Learned estimates of DFT results (not simulated directly)

With ML-r2SCAN+rVV10, we obtain for the orthorhombic BiInO3(100)/perovskite LaRhO3(100) interface (remark: this method failed a lab check) a separation work of 2.70 J m-2.